Estimates for ideal, clean interfaces

ML-estimated r2SCAN+rVV10 predicts that the cubic ZrRh3(100)/tetragonal Ta2B(001) interface has a work of separation (WoS) of 6.19 J m-2.
ML-estimated r2SCAN+rVV10 predicts that Cmcm NiB(010) on Pm-3n Nb3Ge(110) has a work of separation (WoS) of 3.71 J m-2.
ML-estimated r2SCAN+rVV10 predicts that the cubic TiRu(100)/tetragonal BaNb4O6(001) interface has a work of separation (WoS) of 3.81 J m-2.
ML-estimated r2SCAN+rVV10 gives Pb(001) on La2O3(0001) (A-type sesquioxide structure) (remark: this method failed a lab check: a work of adhesion's change between two substrates) an interfacial cleavage energy of 0.4 J m-2.
ML-estimated r2SCAN+rVV10 gives the tetragonal PdHg(110)/orthorhombic ThSe2(100) interface (remark: this method failed a lab check: work of separation) a work of separation (WoS) of 0.8 J m-2.
ML-estimated r2SCAN+rVV10 gives the cubic Ni3Si(111)/cubic Li(110) interface a work of separation (WoS) of 2.24 J m-2.
ML-estimated r2SCAN+rVV10 gives P4/mmm MnAl(001) on P42/mnm RuO2(100) a work of separation (WoS) of 4.32 J m-2.
ML-estimated r2SCAN+rVV10 predicts that the cubic Al(111)/orthorhombic Sr3SiO(100) interface (remark: this method failed a lab check: work of separation) has a work of separation (WoS) of 1.21 J m-2.